Rough figures, taken from calculations and perturbed at random.

Going by approximate r²SCAN, the migration barrier (in all three dimensions) for diffusion of interstitial arsenic in In2O3 (No. 206, bixbyite, q = +3) should be 1.36 eV.
The free energy of segregation to grain boundaries that approximate r²SCAN assigns to the In impurity in Pd at T = 550 K is about -0.23 eV.
Estimated unrelaxed work of separation for Ru3Pd/a-Al2O3 (remark: a learned potential made the glass) (approximate r²SCAN): 1.1 J/m².
The approximate r2SCAN+rVV10 functional places the unrelaxed work of separation for 1L-PdSe2/zirconium nitride (100) (remark: the sheet didn't stay whole) at 3.4 J/m².
This section concerns the In-doped a-Ti0.33(Si,Ge)0.67/Si0.5Ge0.5 interface (sample 4, dopant on Si site 7 of the film, next to 4 Ti, 2 Ge and 2 Si), whose segregation energy from the bulk in approximate r2SCAN (VASP, relaxed) is about -0.86 eV.
The binding energy (positive if they attract) (O_C(0) + v_C(0) → O_C–v_C(0)) obtained with approximate HSE06 for the (O(C) + V(C)) complex in 4H-SiC is 3.05 eV.
Applied to vacancy-assisted diffusion of substitutional copper on tantalum sites in Ta (No. 229, bcc), approximate r²SCAN gives the vacancy formation energy as about 2.70 eV.
We consider the (Te(P) + V(P)) complex in zinc-blende GaP (remark: Te_P–v_P can rearrange into a lower defect), for which the approximate HSE06 transition level above valence band (+2/0) is about 0.74 eV.
This section concerns the (Sb(Si) + Sn(Ge)) complex in zinc-blende Si0.5Ge0.5 (No. 216, modeled as an ordered alloy) (remark: Sn_Ge(0) can rearrange into a lower defect), whose binding energy (positive if they attract) (between neutral defects) in approximate HSE06 is about 0.58 eV.
Estimated upper bound on the migration barrier (in all three dimensions) for diffusion of interstitial tungsten in GeO2 (No. 136, rutile, q = +6) (remark: r2SCAN's barrier changed by -0.87 eV from the smaller supercell to the larger, so it may not be converged in the cell's size; In r2SCAN a form with the displaced host atom further from the guest, or the host further rearranged, lies up to 0.9 eV below the lowest compact form) (approximate r²SCAN): 2.4 eV.
